Machine-learning estimates, not calculations

compound & functional & remark & work of separation [J/m²] \\
\hline
P63/mmc Mg(0001) on P-31m Ta2N(0001) & surrogate r2SCAN+rVV10 & - & 3.22 \\
Ca(001) bonded to W₂C(101) & surrogate r2SCAN+rVV10 & this method has passed no lab check, and failed one on pairs that react & 2.34 \\
As₂Se₃(010) on top of Ba₂ZrO₄(001) & surrogate r2SCAN+rVV10 & - & 0.46 \\
CoGa(110) on top of Ta₃Al₂C(110) & surrogate r2SCAN+rVV10 & - & 3.7 \\
ScB₂(112̄0) on top of Ni₂B(211) & surrogate r2SCAN+rVV10 & - & 4.32 \\
F-43m YNiSb(110) on I4/mmm Ba2ZnN2(110) & surrogate r2SCAN+rVV10 & - & 1.3 \\
Fm-3m NaCl(110) on I4/mmm Sr2ZnN2(001) & surrogate r2SCAN+rVV10 & - & 0.48 \\
Ni(100) on top of W₂C(111) & surrogate r2SCAN+rVV10 & - & 4.63 \\
CoGa(110) on top of Hf₅Ge₃(101̄0) & surrogate r2SCAN+rVV10 & - & 3.82 \\
Fe₃Al(100) on top of Sr₂Ta₂O₇(010) & surrogate r2SCAN+rVV10 & this method failed a lab check: work of separation & 1.38 \\
RuO₂(110) on top of CoSb₃(110) & surrogate r2SCAN+rVV10 & this method failed a lab check: work of separation & 1.82 \\
P63/mmc NiSb(10-10) on Pm-3m ZrRh3(100) & surrogate r2SCAN+rVV10 & - & 2.97 \\